Surrogate-model predictions

beta-Si3N4 (P63/m), Nb on Si's site next to O on N's site | ML-HSE06 | binding energy (Fermi level at the valence band maximum, positive = bound) -0.39 eV
α-aluminum oxide (R-3c), defect pair of interstitial Na and a vacancy on the O sublattice | ML-estimated HSE06 | binding energy (V_O (q = -2) + Na_i (q = -1) ⇌ (V_O–Na_i) (q = -3), positive = bound) 2.24 eV
tungstenite (tungsten disulfide) (P63/mmc), defect pair of interstitial Na and substitutional P on the W site | ML-estimated HSE06 | binding energy (P_W (q = -1) + Na_i (q = +1) ⇌ (P_W–Na_i) (q = 0), positive = bound) 0.71 eV
4H-silicon carbide, defect pair of interstitial Ni and substitutional Mg on the Si site | surrogate HSE06 | binding energy (Mg_Si (q = 0) + Ni_i (q = +1) ⇌ (Mg_Si–Ni_i) (q = +1), positive = bound) 1.54 eV
HfO2 (hafnia) (Pca21), defect pair of substitutional W on the Hf site and substitutional Si on the O site | ML-estimated HSE06 | binding energy (Si_O (q = -2) + W_Hf (q = -2) ⇌ (Si_O–W_Hf) (q = -4), positive = bound) 0.86 eV
MgO (magnesium oxide), defect pair of interstitial Li and substitutional Se on the O site | ML-HSE06 | binding energy (Fermi level at the valence band maximum, positive = bound) -0.74 eV
CuAu-type In0.5Ga0.5As, defect pair of substitutional Sn on the In site and substitutional Li on the Ga site, ordered alloy structure | ML-predicted HSE06 | binding energy (Li_Ga (q = -1) + Sn_In (q = +1) ⇌ (Li_Ga–Sn_In) (q = 0), positive = bound) 0.39 eV
zinc-blende ZnS (F-43m), defect pair of substitutional Te on the S site and substitutional Mg on the Zn site | estimated HSE06 | binding energy (neutral pair from neutral constituents, positive = bound) 0.02 eV
β-gallium(III) oxide (C2/m), defect pair of interstitial C and substitutional Ta on the Ga site | ML-predicted HSE06 | binding energy (Ta_Ga (q = 0) + C_i (q = 0) ⇌ (Ta_Ga–C_i) (q = 0), positive = bound) 0.75 eV
hexagonal lanthana, defect pair of the O self-interstitial and substitutional Mg on the La site | ML-HSE06 | binding energy (neutral pair from neutral constituents, positive = bound) 0.63 eV
AlN (aluminum nitride), defect pair of substitutional Sc on the Al site and substitutional Mo on the Al site | surrogate HSE06 | binding energy (Mo_Al (q = +2) + Sc_Al (q = 0) ⇌ (Mo_Al–Sc_Al) (q = +2), positive = bound) 0.04 eV
low quartz (silica), defect pair of interstitial Li and substitutional Ge on the Si site | ML-HSE06 | binding energy (Ge_Si (q = 0) + Li_i (q = +1) ⇌ (Ge_Si–Li_i) (q = +1), positive = bound) 0.02 eV
zinc-blende Si0.5Ge0.5 (F-43m), defect pair of a vacancy on the Si sublattice and substitutional Mg on the Ge site, ordered alloy structure | surrogate HSE06 | binding energy (Fermi level at the valence band maximum, positive = bound) 1.77 eV
ZnSe (zinc selenide), defect pair of interstitial K and substitutional Al on the Zn site | estimated HSE06 | binding energy (Al_Zn (q = +1) + K_i (q = +1) ⇌ (Al_Zn–K_i) (q = +2), positive = bound) -0.35 eV
cubic yttria, defect pair of substitutional Li on the Y site and substitutional As on the O site | ML-estimated HSE06 | binding energy (neutral pair from neutral constituents, positive = bound) 4.81 eV
rutile GeO2 (P42/mnm), S on O's site next to a vacancy of Ge | estimated HSE06 | binding energy (Fermi level at the valence band maximum, positive = bound) 7.33 eV